* KY(NH2)4 (C2/c): ML-r2SCAN shifted to the HSE06 gap α at 589 nm (direct transitions only) 0.0 per μm
* rhombohedral Sc4MgZnGa2 (R-3m): ML-r2SCAN Poisson's coefficient ν 0.243
* triclinic AlGaTe2I2 (P-1): ML-r2SCAN+rVV10 electron effective mass along the c axis 0.69 m₀
* monoclinic ordered Hg0.5Mg0.5F2 (C2/m), at 300 K: ML-r2SCAN percent 4-phonon contribution to τ⁻¹ of heat-carrying phonons 13.4
* trigonal Cd9O2F14 (P-3), at 300 K: ML-r2SCAN κL along c 2.08 W/(m·K)
* trigonal GeAs4Te7 (P-3m1): ML-r2SCAN shifted to the HSE06 gap with spin–orbit coupling estimated absorption onset relative to the band gap 0.094 eV
* orthorhombic Ho2SnBi (Cmcm): ML-r2SCAN+rVV10 SOC-corrected formation energy -0.91 eV per atom
* orthorhombic UH14C18Se3S (P222): ML-r2SCAN+rVV10 shifted to the HSE06 gap lowest photon energy with direct absorption coefficient α_dir ≥ 1 μm⁻¹ 2.52 eV
* monoclinic MgV4Te (C2/m): ML-r2SCAN max. atomic-sphere spin moment ms 1.49 Bohr magnetons
* triclinic TiUS4 (P-1): ML-r2SCAN+U C13 31 GPa
* Rb2CaHg2Te4 (C2/m): ML-r2SCAN+rVV10 shifted to the HSE06 gap α at 589 nm (direct transitions only) 5.0 per μm
* tetragonal Y12In8P15Se5 (P4/mmm): ML-r2SCAN+rVV10 C44 30.5 GPa